SrGaAlS4 (strontium gallium aluminum sulfide) (#125) by ML-r2SCAN+rVV10 and r2SCAN -> electron polaron effective mass 0.5 mₑ
Hg3IrO6 (mercury iridium oxide) (#167) by ML-DFT-r2SCAN -> electron polaron effective mass 2.1 mₑ
RbAs4N7 (#62) by ML-DFT-r2SCAN -> electron polaron effective mass 0.7 mₑ
AuGaSiSe4 (#82) by ML-DFT-r2SCAN -> electron polaron effective mass 0.17 mₑ
K2CoAs2 (potassium cobalt arsenide) (#63) by ML-r2SCAN+rVV10 and r2SCAN -> electron polaron effective mass 1.3 mₑ
BeZnBi4O8 (beryllium zinc bismuth oxide) (#71) by ML-r2SCAN+rVV10 and r2SCAN -> electron polaron effective mass 0.9 mₑ
Ga2Ag4Bi2Te4SeS3 (C2) by ML-r2SCAN+rVV10 and r2SCAN -> electron polaron effective mass 0.26 mₑ
cotunnite-type barium hydride by ML-DFT-r2SCAN -> electron polaron effective mass 1.1 mₑ
Bi2ZnO4 (C2/m) by ML-DFT-r2SCAN -> electron polaron effective mass 0.8 mₑ
Hf2Pt2AlSb (hafnium platinum aluminum antimonide) (#122) by ML-DFT-r2SCAN -> electron polaron effective mass 0.8 mₑ
cesium sulfide (Cs2S) (#135) by ML-DFT-r2SCAN -> electron polaron effective mass 0.6 mₑ
CaCdP2S6 (#4) by ML-r2SCAN+rVV10 and r2SCAN -> electron polaron effective mass 1.5 mₑ